Neural-network predictions for possibly hypothetical materials.

At the ML-DFT-r2SCAN level, a-Si₀.₃₃₃C₀.₄₆₇N₀.₂:H (55 at.% H, 2.273 g/cc) (remark: a learned potential made the glass) shows a dielectric constant κ (static) of 5.99.

At the ML-DFT-r2SCAN level, amorphous tantalum niobium tungsten oxide (Ta₀.₄₃Nb₀.₃₁W₀.₂₆O₂.₆₃) (remark: a learned potential made the glass) shows a dielectric constant κ (static) of 17.2.

According to ML-DFT-r2SCAN, amorphous Zr59Co21Ga14Al6 oxide (remark: a learned potential made the glass) has a dielectric constant κ (static) of 19.5.

At the ML-DFT-r2SCAN level, amorphous Mo oxynitride with 46% N (remark: a learned potential made the glass) shows a dielectric constant κ (static) of 22.1.

At the ML-DFT-r2SCAN level, a-Ti-Al-O (cation ratio Ti:Al = 78:22) (remark: a learned potential made the glass) shows a dielectric constant κ (static) of 24.8.

According to ML-DFT-r2SCAN, amorphous Hf27P43Te30 (remark: a learned potential made the glass) has a dielectric constant κ (static) of 21.2.

At the ML-DFT-r2SCAN level, amorphous silicon boron tungsten oxide (Si₀.₄₇B₀.₄W₀.₁₃O₁.₉₃) (remark: a learned potential made the glass) shows a dielectric constant κ (static) of 4.36.

At the ML-DFT-r2SCAN level, amorphous La72Si16Al12 oxide (remark: a learned potential made the glass) shows a dielectric constant κ (static) of 20.6.

According to ML-DFT-r2SCAN, amorphous Si56N30H14 at 2.348 g/cm³ (remark: a learned potential made the glass) has a dielectric constant κ (static) of 10.9.

At the ML-DFT-r2SCAN level, a-B₂₆.₆Hf₁₃.₇O₄₄.₈N₁₄.₉ (remark: a learned potential made the glass) shows a dielectric constant κ (static) of 9.5.

According to ML-DFT-r2SCAN, amorphous strontium hafnium oxide (Sr₀.₅₂Hf₀.₄₈O₁.₄₈) (remark: a learned potential made the glass) has a dielectric constant κ (static) of 14.8.

At the ML-DFT-r2SCAN level, amorphous magnesium silicon hafnium oxide (Mg₀.₇Si₀.₁₈Hf₀.₁₂O₁.₃) (remark: a learned potential made the glass) shows a dielectric constant κ (static) of 10.4.

At the ML-DFT-r2SCAN level, a-S-Ge-Te (36 at.% Ge and 22 at.% Te, balance S) (remark: a learned potential made the glass) shows a dielectric constant κ (static) of 12.0.

At the ML-DFT-r2SCAN level, amorphous WO3-ZrO2-Ta2O5 (molar ratio 50.9:33.5:15.6) (remark: a learned potential made the glass) shows a dielectric constant κ (static) of 14.1.

According to ML-DFT-r2SCAN, amorphous Si80P11Na9 oxide (remark: a learned potential made the glass) has a dielectric constant κ (static) of 4.35.

According to ML-DFT-r2SCAN, amorphous Nb72Hf19Na9 oxide (remark: a learned potential made the glass) has a dielectric constant κ (static) of 20.6.